ML-r2SCAN+rVV10 with HSE06 band edges gives R-3c LaAlO3(01-12)/Fm-3m CdO(100) a valence band offset (LaAlO3 relative to CdO) of -0.08 eV. ML-r2SCAN+rVV10 gives a (0 0 1) slab of CsNiHfS3 [P-1] (from the bulk band edges) an IP of 1.91 eV. ML-r2SCAN with HSE06 band edges predicts that ScRu on GaP(001) (remark: this method failed a lab check) has an n-type Schottky barrier of 0.95 eV. ML-r2SCAN+rVV10 predicts that R-3c Ti2O3(01-12) on Pm-3m LaMg(100) (remark: this method failed a lab check) has a work of separation of 1.83 J/m². ML-r2SCAN+rVV10 predicts that Fm-3m Pt(110) deposited on Pm-3m Cu3Au(111) (remark: this method failed a lab check) has a work of separation of 3.69 J/m². ML-r2SCAN+rVV10 with HSE06 band edges gives Ba vacancy in Ba11As4Se5 [C2] (remark: further charges may be stable) a (0/1-) charge transition level above the VBM of 0.31 eV. ML-r2SCAN with HSE06 band edges predicts that the Pt2Ga3/c-BN(001) interface (remark: this method failed a lab check) has an n-type Schottky barrier of 3.25 eV. ML-HSE06+SOC predicts that In0.125Al0.6875Ga0.1875N/InAlN (6.25% In) on GaN(10−10) (remark: this method failed a lab check) has a conduction band offset (In0.0625Al0.9375N relative to In0.125Al0.6875Ga0.1875N) of 0.51 eV. ML-r2SCAN+U and HSE06 gives LaPu2F11 [Ibam] a static relative permittivity of 8.1. ML-RPBE predicts that a (1 0 0) slab of As16Te3 [Immm] has an E_ads(H) from RPBE of 0.22 eV. an ML model of a learned potential gives a-Ge-S-Se (33 at.% S and 16 at.% Se, balance Ge) a mass per unit volume of 3.95 g/cm3. ML-r2SCAN+rVV10 with HSE06 band edges predicts that Pm-3m FeCo(110) on R3m Sb2TeSe2(0001) (remark: this method failed a lab check) has an n-type Schottky barrier of -0.18 eV.